Properties predicted by machine learning for materials that may not exist (not calculations):

monoclinic Na₃RuF₆ (P2₁/c) | ML-r2SCAN+U | estimated band gap: 1.27 eV
orthorhombic CsRbSe (Pnma) | ML-r²SCAN | electronic dielectric constant: 3.61
monoclinic Ba₃Pt₂In₇ (201̄) surface (P2/m) | ML-r2SCAN+rVV10 | γ_surf: 0.76 J m⁻²
T′-phase Eu₂CuO₄ (001) surface, from the bulk band edges | ML-HSE06 | IP: 6.56 eV